# Values estimated by a neural network for materials that may not exist (not simulated directly)

I4/mcm Mo2B(101) on P42/mnm TiO2(101), fit 2 | ML-r2SCAN+rVV10 (remark: this method failed a lab check) | work of separation: 2.32 J/m²
P-6m2 tungsten carbide (10-10) on top of Fm-3m tin telluride (111) | ML-r2SCAN+rVV10 (remark: this method failed a lab check) | work of separation: 1.07 J/m²
P63/mmc Be(10-11) on Fd-3m LaRh2(100) | ML-r2SCAN+rVV10 (remark: this method failed a lab check) | work of separation: 3.50 J/m²
Cmcm Hf3AlN (001) on top of F-43m ScAuSn (110) | ML-r2SCAN+rVV10 (remark: this method failed a lab check) | work of separation: 2.65 J/m²
Im-3m lithium (100) on top of I4/mcm pentaniobium trisilicide (110), coincidence cell 2 | ML-r2SCAN+rVV10 (remark: this method failed a lab check) | work of separation: 2.11 J/m²
Fm-3m rubidium chloride (100) on top of P6_3/mmc lead nickelate (11-20) | ML-r2SCAN+rVV10 (remark: this method failed a lab check) | work of separation: 0.50 J/m²
Pbcn calcium metaborate (001) on top of Pa-3 copper disulfide (100) | ML-r2SCAN+rVV10 (remark: this method failed a lab check) | work of separation: 0.35 J/m²
F-43m beryllium selenide (100) on top of I-4 CZTS (001), coincidence cell 3 | ML-r2SCAN+rVV10 (remark: this method failed a lab check) | work of separation: 1.75 J/m²